A fitted model's guesses for known or invented materials:

Hf3Rh5 on Si(110), with segregated Se by ML-r2SCAN with HSE06 band edges (remark: this method failed a lab check) -> electron barrier 0.45 eV
interface between MoNi4 and InAlP2(110) by ML-r2SCAN with HSE06 band edges (remark: this method failed a lab check) -> electron barrier 1.06 eV
interface between Mg2Er and Si(110) by ML-r2SCAN with HSE06 band edges (remark: this method failed a lab check; 4f levels left out) -> electron barrier 0.35 eV
Lu5Si3 on 3C-SiC(001) by ML-r2SCAN with HSE06 band edges (remark: this method failed a lab check) -> electron barrier 0.34 eV
interface between SrSi and AlGaN2(0001) by ML-r2SCAN with HSE06 band edges (remark: this method failed a lab check) -> electron barrier 0.57 eV
interface between AuZn and β-Ga2O3(100) by ML-r2SCAN with HSE06 band edges (remark: this method failed a lab check) -> electron barrier 0.45 eV
interface between Rh2P and c-BN(110) by ML-r2SCAN with HSE06 band edges (remark: this method failed a lab check) -> electron barrier 2.95 eV
Nb3Ga on Ga2AsSb(001) by ML-r2SCAN with HSE06 band edges (remark: this method failed a lab check) -> electron barrier 0.11 eV
interface between NbPt2 and c-BN(110) by ML-r2SCAN with HSE06 band edges (remark: this method failed a lab check) -> electron barrier 3.14 eV
interface between TaCr2 and ZnO(0001) by ML-r2SCAN with HSE06 band edges (remark: this method failed a lab check) -> electron barrier -0.60 eV
interface between ZrNi2Ga and Si(111), with Sn segregated at the interface by ML-r2SCAN with HSE06 band edges (remark: this method failed a lab check) -> electron barrier 0.35 eV
interface between Er3Si5 and AlN(000-1) by ML-r2SCAN with HSE06 band edges (remark: this method failed a lab check; 4f levels left out) -> electron barrier 1.88 eV
ZrMo2 on ZnO(000-1) by ML-r2SCAN with HSE06 band edges (remark: this method failed a lab check) -> electron barrier 0.14 eV
interface between Sc5Si3 and Si(001), with Cl segregated at the interface by ML-r2SCAN with HSE06 band edges (remark: this method failed a lab check) -> electron barrier 0.20 eV
interface between VIr3 and AlSb(001) by ML-r2SCAN with HSE06 band edges (remark: this method failed a lab check) -> electron barrier 1.10 eV
interface between Ti2AlN and β-Ga2O3(001) by ML-r2SCAN with HSE06 band edges (remark: this method failed a lab check) -> electron barrier -0.21 eV